Surrogate-model predictions

Formula	Method	Remark	Work of interfacial separation [J m-2]
F-43m BAs(110) on P3221 CaIr2P2(10-10)	ML-r²SCAN+rVV10	-	1.22
Fm-3m Ag(110) on Pbam Pb3O4(110)	ML-r²SCAN+rVV10	this method failed a lab check: work of separation	0.89